Estimates from a network trained on simulations:

Formula; Symmetry; System; Theory; Remark; Result
VPt/a-Al2O3 stack; -; -; ML-r2SCAN; "a learned potential made the glass; this method failed a lab check"; effective gate work function φ_m,eff 4.52 eV
tetragonal Ca1 Ir5 Ti4; P4/mmm, #123; -; ML-r2SCAN; -; ΔH_f -0.85 eV atom⁻¹
magnesium in copper at 700 K; -; -; ML-r2SCAN; -; Gibbs free energy of grain boundary segregation -0.45 eV
chromium in ruthenium at 550 K; -; -; ML-r2SCAN; -; Gibbs free energy of grain boundary segregation -0.18 eV
Ti2MnAg3C3O12; C2/m; (101) surface, from the bulk band edges; ML-r²SCAN+U; -; E_vac − E_VBM 5.77 eV
a-La0.7Ga0.3O1.5/Ge interface; -; -; ML-r²SCAN with hybrid band edges; "a learned potential made the glass; this method failed a lab check"; electron tunneling barrier 2.51 eV
triclinic Pt9 Y1 Zn2; P-1, #2; -; ML-r2SCAN; -; Drude plasma energy ħΩ_p 3.41 eV
monoclinic Cr1 Mn2 Te6 Tl3; C2/m, #12; -; ML-r²SCAN+rVV10; -; ΔH_f -0.43 eV atom⁻¹
monoclinic Cu1 Li1 Mg1 S4 U1; Cm, #8; -; ML-evGW0; -; estimated band-gap energy 1.41 eV
(0 1 0) orthorhombic Ir5 La2 Si4 surface; Fmmm, #69; -; ML-RPBE; -; RPBE-calculated nitrogen adsorption energy ΔE_N* -0.94 eV
tetragonal Cu1 Ni2 V1; P4/mmm, #123; -; ML-r²SCAN, from the Fermi surface; -; direction-averaged plasma frequency 4.77 eV
NaSbO3/NaTa0.5Sb0.5O3 on LSAT(001); -; -; an ML model of a dielectric-dependent hybrid+SOC; this method failed a lab check; conduction band discontinuity ΔE_c (positive if higher in NaTa0.5Sb0.5O3) 1.99 eV
hexagonal Ba1 Sr2; P6_3/mmc, #194; -; ML-HSE06+D3; -; estimated band-gap energy 0.00 eV
tetragonal In4 Ir1; I4_1/acd, #142; Ir–In exchange defect, charge: 0; ML-r2SCAN; -; energy cost of swapping two nearby atoms 2.24 eV
InxGa1−xP (x = 0.5625)–Zn0.875Mg0.125S0.3125Se0.6875 heterointerface, strained to Zn0.75Cd0.25Se (001); -; -; ML-HSE06+SOC; this method failed a lab check; valence band discontinuity ΔE_v (positive if higher in In0.5625Ga0.4375P) 0.60 eV
monoclinic Al4 B2 Mn1 O10; C2/m, #12; 300 K; ML-r²SCAN+U; -; lattice thermal conductivity without isotope scattering 14.1 W m⁻¹ K⁻¹